Surrogate-model predictions for possibly hypothetical materials (not first-principles results).

| Compound | Method | Remark | Result |
|---|---|---|---|
| junction between Ba0.5Pb0.5Hf0.5Ti0.5O3 and Ba0.5Sr0.5Hf0.75Sn0.25O3, coherently strained to (001)-oriented Ba0.5Pb0.5Hf0.5Ti0.5O3 | an ML model of a dielectric-dependent hybrid with spin–orbit coupling | this method failed a lab check | Ec(Ba0.5Sr0.5Hf0.75Sn0.25O3) - Ec(Ba0.5Pb0.5Hf0.5Ti0.5O3) 1.93 eV |
| junction between β-Ga2O3 and β-Al1.25In0.5Ga0.25O3, coherently strained to (−201)-oriented β-AlIn0.25Ga0.75O3 | an ML model of a dielectric-dependent hybrid with spin–orbit coupling | this method failed a lab check | Ec(β-Al1.25In0.5Ga0.25O3) - Ec(β-Ga2O3) 0.63 eV |
| junction between β-In0.25Ga1.75O3 and β-Al0.75Ga1.25O3, coherently strained to (001)-oriented β-Al0.25Ga1.75O3 | an ML model of a dielectric-dependent hybrid with spin–orbit coupling | this method failed a lab check | Ec(β-Al0.75Ga1.25O3) - Ec(β-In0.25Ga1.75O3) 0.83 eV |
| SrZr0.25Sn0.75O3/La0.5Y0.5LuO3 on LaScO3(001) | an ML model of a dielectric-dependent hybrid with spin–orbit coupling | this method failed a lab check | Ec(La0.5Y0.5LuO3) - Ec(SrZr0.25Sn0.75O3) 2.30 eV |
| junction between SrSnO3 and BaZr0.5Ti0.5O3, coherently strained to (001)-oriented BaZr0.5Ti0.5O3 | an ML model of a dielectric-dependent hybrid with spin–orbit coupling | this method failed a lab check | Ec(BaZr0.5Ti0.5O3) - Ec(SrSnO3) 0.58 eV |
| junction between SrZrO3 and Ba0.5Sr0.5HfO3, coherently strained to (001)-oriented Sr0.5Pb0.5SnO3 | an ML model of a dielectric-dependent hybrid with spin–orbit coupling | this method failed a lab check | Ec(Ba0.5Sr0.5HfO3) - Ec(SrZrO3) 0.13 eV |
| junction between PbTiO3 and BaSnO3, coherently strained to (001)-oriented GdScO3 | an ML model of a dielectric-dependent hybrid with spin–orbit coupling | this method failed a lab check | Ec(BaSnO3) - Ec(PbTiO3) -0.43 eV |
| PbHfO3/YLuO3 on PrScO3(001) | an ML model of a dielectric-dependent hybrid with spin–orbit coupling | this method failed a lab check | Ec(YLuO3) - Ec(PbHfO3) 2.90 eV |
| junction between CaHfO3 and NaSbO3, coherently strained to (001)-oriented LSAT | an ML model of a dielectric-dependent hybrid with spin–orbit coupling | this method failed a lab check | Ec(NaSbO3) - Ec(CaHfO3) -3.74 eV |
| junction between La0.5Bi0.5AlO3 and SrTiO3, coherently strained to (001)-oriented K0.5Ag0.5TaO3 | an ML model of a dielectric-dependent hybrid with spin–orbit coupling | this method failed a lab check | Ec(SrTiO3) - Ec(La0.5Bi0.5AlO3) -0.70 eV |
| junction between YAlO3 and CaHfO3, coherently strained to (001)-oriented CaHfO3 | an ML model of a dielectric-dependent hybrid with spin–orbit coupling | this method failed a lab check | Ec(CaHfO3) - Ec(YAlO3) -0.38 eV |
| junction between SrTiO3 and PbZr0.25Ge0.75O3, coherently strained to (001)-oriented LaInO3 | an ML model of a dielectric-dependent hybrid with spin–orbit coupling | this method failed a lab check | Ec(PbZr0.25Ge0.75O3) - Ec(SrTiO3) 0.12 eV |